Estimates, from a fitted model

# ML-estimated in-plane lattice constant [Å]; ML-estimated bulk modulus [gigapascals]
I4$_1$/a DyBi$_{0.03}$Sb$_{0.97}$O$_4$ = 5.561 157
R-3c Nd2AlCrO6 = 6.280 187
P4/mmm Cr$_{1.31}$Pt$_{4.69}$P = 3.675 230
P4/mbm MgB$_2$Ru$_2$ = 5.693 207
I4/mmm SrAg$_{2.7}$Ge$_{1.3}$ = 5.971 64
I4/mmm SrIr4Cd2 = 8.02 144
P6$_3$mc HgCs$_6$S$_4$ = 10.11 17.8
Fm-3m Al8.8Si20.4Cu9.6Sb21.2Ni40 = 6.56 125
I$\bar{4}$3d Dy$_3$Si$_4$Au$_3$ = 6.253 116
R-3 YbAs3O9 = 8.48 65
I4$_1$/amd V$_2$YEuO$_8$ = 7.29 126
Fm$\bar{3}$m CeGeAg$_2$ = 6.89 77
Pm$\bar{3}$m HfAl$_{0.4}$Zn$_{2.6}$ = 5.004 105
Fd$\bar{3}$m PtCa$_2$O$_4$ = 8.79 138
I4/mmm YbMg2Ni5 = 5.683 115
Pm$\bar{3}$m Si$_3$Sc$_{0.6}$Hf$_{0.4}$ = 4.798 111
P6$_3$/mcm Bi$_3$NiSc$_5$ = 9.27 77